Estimates for ideal, clean interfaces

Within surrogate r²SCAN+rVV10, the orthorhombic PdSi (101)/tetragonal Ta4N5 (100) interface is found to have a work of separation of 2.21 J/m².
Within surrogate r²SCAN+rVV10, Pm-3m YZn(110) on Fm-3m ScSb(100) is found to have a work of separation of 1.66 J/m².
Within surrogate r²SCAN+rVV10, SiC (10−10) (4H structure) with a TiN (001) overlayer (remark: this method failed its lab check) is found to have a work of separation of 2.23 J/m².
P-6m2 WC(10-11) on R-3m Y2C(0001) was studied in surrogate r²SCAN+rVV10, where its work of separation equals 2.82 J/m².
the orthorhombic BiTi8O7 (010)/hexagonal LaZn5 (10-10) interface was studied in surrogate r²SCAN+rVV10, where its work of separation equals 1.65 J/m².
Within surrogate r²SCAN+rVV10, the MAX-phase Ti2AlN (0001)/tetragonal Nb3B2 (100) interface is found to have a work of separation of 4.88 J/m².
Within surrogate r²SCAN+rVV10, P63/mmc Cr2AlC(0001) on Fm-3m Al(110) is found to have a work of separation of 4.37 J/m².
Within surrogate r²SCAN+rVV10, the hexagonal C (0001)/monoclinic TaON (100) interface (remark: this method failed a lab check: work of separation) is found to have a work of separation of 0.41 J/m².
Within surrogate r²SCAN+rVV10, the orthorhombic Ba3P4 (110)/spinel ZnRh2O4 (100) interface is found to have a work of separation of 2.37 J/m².
Within surrogate r²SCAN+rVV10, P-3m1 HfTe2(0001) on I41/a HfGeO4(001) (remark: this method failed a lab check: work of separation) is found to have a work of separation of 0.3 J/m².
Within surrogate r²SCAN+rVV10, the cubic ZrC (100)/zircon-type HfSiO4 (110) interface (remark: this method failed a lab check: work of separation) is found to have a work of separation of 0.69 J/m².
the tetragonal Ba2Nb5O9 (001)/orthorhombic PdSe2 (001) interface was studied in surrogate r²SCAN+rVV10 (remark: this method failed a lab check: work of separation), where its work of separation equals 1.32 J/m².